Estimates, from a fitted model

# ML-estimated band gap [eV]; ML-estimated Vickers hardness [gigapascals]; ML-estimated Young modulus [GPa]
CdGa2H11Y is 4.14 2.2 31
CsCrSe2 is 1.34 2.3 62
BaSmTe3Tl is 1.37 1.4 43
H2S13Si6 is 3.98 2.1 25
In0.95Al0.05P is 1.48 4.9 90
CuMoSe4 is 0.92 2.3 46
Ba3AlAg3S8Hg2 is 2.07 1.8 53
Sb0.3Bi0.7SeI is 1.35 0.75 28
FIn9O18P2 is 4.02 7.4 140
Ba6VH6IO2 is 2.06 2.8 45
PrIn2.25Al0.75O6 is 3.49 9 180
Pb0.09Cd0.91I2 is 3.06 0.54 22
CuLa3S7Sn is 2.31 3.9 75
CsCuGeTe3 is 0.62 1.5 27
CuS6Sr2W is 1.41 2.7 57
EuScTe3 [P212121, #19] is 0.47 2.0 52
KLaMgSe3 is 3.04 1.5 41
Mg3Sb1.73Bi0.27 is 0.51 0.63 40
CdNaPS4 is 3.18 1.7 33
Cd3Na2Se8Si2 is 2.58 1.8 34
KTa3O8 is 4.08 8 150
Sn0.1Ge0.9Se is 1.08 1.3 42
Na0.2Rb0.8ScS2 is 3.03 2.5 79
FeSe0.95S0.05 is 0.81 1.9 51